Machine-learning estimates, not calculations

According to surrogate r2SCAN, I migration by the vacancy mechanism in SiC in F-43m (3C, on C's site, paired with a vacancy of C, charge +1) has a hopping barrier for long-range diffusion of 5.72 eV.